Estimates for ideal, clean interfaces

At the estimated r2SCAN+rVV10 level, I41md NbAs(101) on P63/mmc Ti2GaC(10-10) shows a work of separation of 1.78 J m⁻².
According to estimated r2SCAN+rVV10, Ru (10-10) [P63/mmc] grown on CoSn2 (101) [I4/mcm] has a work of separation of 3.34 J m⁻².
According to estimated r2SCAN+rVV10, NiSb (10-10) [P63/mmc] grown on LaS (100) [Fm-3m] has a work of separation of 1.29 J m⁻².
At the estimated r2SCAN+rVV10 level, Y2C (0001) [R-3m] grown on LaRu2 (111) [Fd-3m] shows a work of separation of 1.73 J m⁻².
According to estimated r2SCAN+rVV10, YNi2 (111) [Fd-3m] grown on MoO2 (101) [P42/mnm] has a work of separation of 3.15 J m⁻².
At the estimated r2SCAN+rVV10 level, Na2Se (111) [Fm-3m] grown on InSb (111)A [F-43m] shows a work of separation of 0.66 J m⁻².
According to estimated r2SCAN+rVV10, KZnF3 (100) [Pm-3m] grown on ZnO (10-10) [P63mc] has a work of separation of 1.13 J m⁻².
According to estimated r2SCAN+rVV10, Pt2Ge3 (100) [Pnma] grown on TbZn (110) [Pm-3m] has a work of separation of 3.03 J m⁻².
At the estimated r2SCAN+rVV10 level, TbHg (100) [Pm-3m] grown on ZrS2 (0001) [P-3m1] (remark: this method failed a lab check: work of separation) shows a work of separation of 2.65 J m⁻².
According to estimated r2SCAN+rVV10, Pt3Si (10-1) [C2/m] grown on ThTe (110) [Pm-3m] has a work of separation of 3.41 J m⁻².
According to estimated r2SCAN+rVV10, Cr3C2 (001) [Pnma] grown on MgRh2O4 (100) [Fd-3m] (remark: this method failed a lab check: work of separation) has a work of separation of 4.05 J m⁻².
At the estimated r2SCAN+rVV10 level, P63/mmc Ru(10-11) on Fm-3m ZrC(100) shows a work of separation of 3.39 J m⁻².